All values below are estimates from a machine-learned model of what the named method would give, not calculations or measurements. Some random noise has been added.

Turning to an interface between PdBi2 and SiGe (110) containing substitutional selenium (remark: an idealized interface), the ML-r²SCAN interface segregation energy (referenced to the dopant inside the semiconductor, negative if the best interface site attracts it) amounts to -1.9 eV.
ML-HSE | the As–P complex (As_O–P_O) in hexagonal La2O3 (P-3m1) | complex binding energy (energy cost of separating the pair) for neutral pair from neutral constituents | 0.3 eV
For Bi on B's site next to F on N's site in BN (F-43m), the ML-HSE pair binding energy for neutral pair from neutral constituents (positive means attraction) is 1.4 eV.
In ML-r²SCAN, the work of separation (relaxed separated slabs minus the joined interface, per unit area, with the impurity on its preferred side) associated with the Nb (110)/ζ-Fe2N-structured Mo2C (111) junction incorporating 1.1e15 atoms/cm² of carbon (remark: not checked against measurements) is 3.01 J m⁻².
Based on ML-HSE, the binding energy (neutral defects, positive means attraction) for the Cr_Ge–Be_Ge pair in zinc-blende SiGe (ordered alloy phase) is estimated at 0.5 eV.
Applied to the Al_Ge substitutional defect at an interface site in the Nb3Ge (A15)/Ge (110) stack (remark: an idealized interface), ML-r²SCAN gives the segregation energy per atom (most stable interface position minus a position inside the semiconductor) as -0.59 eV.
Based on ML-r2SCAN+rVV10, the interfacial work of separation (both surfaces relaxed, impurity retained by the one that binds it more strongly) for the In (101)/MnP-structured NiSi (011) interface after the addition of 13.1 atoms of hydrogen per square nanometre (remark: this method has passed no lab check, and failed one on pairs that react) is estimated at 0.6 J m⁻².
